lanthanum scandium indium selenide LaSc2In3Se6 (space group R-3m) | ML-r2SCANh | ε_inf: 8.8
RaAl14In7As29 (space group P-1) | ML-r2SCAN and r2SCAN+rVV10 | ε_inf: 11.5